ML estimates for known or invented materials

Q: What does ML-r2SCAN+rVV10 give for the (1 0 0) GeC6P2H18Cl4 surface [P21/c]?
A: The ionization energy is 6.3 eV.

Q: What does ML-r2SCAN+U+rVV10 give for the (0 1 1) C34H22N4O8 surface [P-1]?
A: The ionization energy is 5.9 eV.

Q: What does ML-r2SCAN+rVV10 give for the (1 1 1) Na2Al4O7 surface [P-1]?
A: The ionization energy is 5.2 eV.

Task: estimate the ML-r2SCAN+rVV10 result for the (1 0 0) Cs3HSe2 surface [P21/c].
Answer: ionization energy 3.1 eV

Q: What does ML-r²SCAN give for the (1 1 0) CsGaS2 surface [C2/c]?
A: The ionization energy is 4.5 eV.

Task: estimate the ML-r2SCAN+rVV10 result for the (1 0 -1) Pb3SnO5 surface [P21].
Answer: ionization energy 5.2 eV

Task: estimate the ML-r2SCAN+rVV10 result for the (2 1 0) Ba3AlO3NH2 surface [Pnma].
Answer: ionization energy 3.6 eV

Q: What does ML-r²SCAN give for the (0 0 1) Sr5(BO3)3Cl surface [C2221]?
A: The ionization energy is 4.7 eV.

Task: estimate the ML-r2SCAN+U result for the (10-12) YThSbO6 surface [P-31c].
Answer: ionization energy 6.3 eV

Q: What does ML-r2SCAN+rVV10 give for the (1 1 0) PbLa2S4 surface [I-42d]?
A: The ionization energy is 5.4 eV.

Q: What does ML-r²SCAN give for the (10-10) Rb2BaSn2UO9 surface [P-3c1]?
A: The ionization energy is 5.2 eV.

Q: What does ML-r2SCAN+rVV10 give for the (0 1 0) Na3SbO surface [Cm]?
A: The ionization energy is 2.9 eV.

Q: What does ML-r²SCAN give for the (2 0 1) SiO2 surface [P21/c]?
A: The ionization energy is 7.8 eV.

Q: What does ML-r²SCAN give for the (110) surface of TaRhS4 [Pmn21]?
A: The ionization energy is 5.9 eV.

Task: estimate the ML-r²SCAN result for the (010) surface of MoNSeO7 [P-1].
Answer: ionization energy 8.1 eV

Task: estimate the ML-r²SCAN result for the (0001) RbNdO2 surface [P63/mmc] (remark: 4f levels left out).
Answer: ionization energy 1.8 eV

Task: estimate the ML-r²SCAN result for the (0 0 1) Cd2TeS surface [P-4m2].
Answer: ionization energy 5.6 eV

Q: What does ML-r²SCAN give for the (11-20) surface of ScGa9N10 [P3m1]?
A: The ionization energy is 5.5 eV.

Q: What does ML-r2SCAN+rVV10 give for the (1 0 0) Mg2TeSe surface [C2/m]?
A: The ionization energy is 5.4 eV.

Task: estimate the ML-r2SCAN+rVV10 result for the (2 1 1) NaGaGeSe4 surface [I-4].
Answer: ionization energy 5.7 eV

Q: What does ML-r²SCAN give for the (0001) Gd6SeO12 surface [R-3]?
A: The ionization energy is 5.9 eV.

Q: What does ML-r²SCAN give for the (111) surface of K2SiTe3S [Cc]?
A: The ionization energy is 4.6 eV.

Task: estimate the ML-r²SCAN result for the (1 1 0) Sr2PdC4 surface [I4/mmm].
Answer: ionization energy 3.8 eV

Q: What does ML-r²SCAN give for the (1 1 1) Tl2SiO5 surface [C2/c]?
A: The ionization energy is 6.9 eV.

Task: estimate the ML-GGA-PBEsol result for the (2 0 1) Ac2O3 surface [C2/m].
Answer: ionization energy 4.7 eV

Task: estimate the ML-r2SCAN+rVV10 result for the (0001) Ca2CdTc2Br10 surface [P-3].
Answer: ionization energy 6.4 eV

Task: estimate the ML-r²SCAN result for the (1 0 1) CsBaVS4 surface [Pnma].
Answer: ionization energy 4.9 eV

Q: What does ML-r2SCAN+rVV10 give for the (11-20) surface of NiSnP2S6 [R3]?
A: The ionization energy is 5.8 eV.

Q: What does ML-r2SCAN+U give for the (11-1) surface of CoP4O12 [P21]?
A: The ionization energy is 8.7 eV.

Q: What does ML-r2SCAN+rVV10 give for the (001) surface of Tl2Mn(SeO4)2·6H2O [P21/c]?
A: The ionization energy is 5.3 eV.

Q: What does ML-r2SCAN+U+rVV10 give for the (1 1 -1) SMoO4 surface [P2/c]?
A: The ionization energy is 6.2 eV.

Q: What does ML-r²SCAN give for the (1 0 1) LiPO2 surface [Pnma]?
A: The ionization energy is 5.4 eV.